Crystal, Symmetry, Case, Theory, Remark, Result
orthorhombic Sr2Ge(001) with an orthorhombic Zn2SnO4(101) [spinel (111)] overlayer, -, -, ML-r²SCAN+rVV10 with HSE06 band edges, -, valence offset (film less substrate) -3.2 eV
Pb2KBr5, I4/mcm, -, ML-r²SCAN+rVV10, -, hole mass 2.0 m_e
glassy Al54S19Se8Te19, -, -, ML-r²SCAN+rVV10, a learned potential made the glass, Young's modulus 50 GPa
PrAgAs, P21/c, -, ML-r2SCAN meta-GGA, -, formation energy -1.0 eV/atom
CuLiO2, P63/m, -, ML-r²SCAN+U, -, shear modulus 22 GPa
Bi2AgSeO6, C2/c, "Ag–Bi exchange defect, charge: 0", ML-r2SCAN meta-GGA, -, energy to exchange two nearby atoms 0.6 eV
(10-11)-oriented CoAg6F12 surface, R-3, -, ML-r2SCAN meta-GGA, -, surface energy 0.4 J/m2
P63/mmc MoS2(0001) on Pm-3m BaZrO3(100), -, -, ML-r²SCAN+rVV10 with HSE06 band edges, -, valence offset (film less substrate) 0.7 eV
AgFeBaGe2, P4/nmm, -, ML-r2SCAN meta-GGA, -, plasma frequency 2.8 eV
indium oxide chloride, Pmmn, "Zr_In defect, in the growth that favours it most", ML-r²SCAN+rVV10 with HSE06 band edges, further charges may be stable, formation energy with Fermi level in mid gap -0.7 eV
barium gallate, P21/m, -, ML-r2SCAN meta-GGA, -, mean electron effective mass 0.4 m_e
amorphous Ni41Si39Hf20 oxide, -, -, ML-r2SCAN meta-GGA, a learned potential made the glass, static dielectric constant 9
Bi(0001)/B-terminated TaB2(0001) interface, -, -, ML-r²SCAN+rVV10, this method failed a lab check, work of separation 0.8 J/m²
WSeS, P63mc, -, ML-r²SCAN+rVV10, -, mean linear thermal expansion at 300 K 7 ppm/K
(10-1)-oriented Pd4SnZn6Mg2Ca12 surface, P21/m, -, ML-RPBE, -, adsorption energy of OH by RPBE -1.9 eV
GeTe, R3m, As on Ge's site, ML-r²SCAN+rVV10 with HSE06 band edges, further charges may be stable, transition level above valence band (+1/0) 0.6 eV
"film of trigonal Ni2In3(0001) on cubic K2Te(110), fit 2", -, -, ML-r²SCAN+rVV10, this method failed a lab check, work of separation 0.6 J/m²
glassy Ti0.86Si0.14O2, -, -, an ML model of a learned potential, -, density 4.0 g/cm³
"film of tetragonal TiAl3(101) on cubic C(111), fit 3", -, -, ML-r²SCAN+rVV10, this method failed a lab check, work of separation 5.7 J/m²
Ti3Si3N4O6, P-1, -, ML-HSE06 hybrid DFT, -, estimated band gap 2.6 eV
Mo3Ta/amorphous SiO2, -, -, ML-r2SCAN meta-GGA, a learned potential made the glass; this method failed a lab check, effective work function 4.0 eV
Ca3Al3N5, P21/c, -, ML-GW (G₀W₀@r²SCAN), -, estimated band gap 4.4 eV
amorphous Nb46Ti28Al26 oxide, -, -, ML-r²SCAN with HSE06's shift, a learned potential made the glass; this method failed a lab check, estimated Tauc gap 4.2 eV
In0.125Ga0.875As0.1875Sb0.8125/Zn0.5625Cd0.4375Te on GaSb(001), -, -, ML-HSE06 + spin-orbit coupling, this method failed a lab check, hole barrier from the first layer into the second 0.6 eV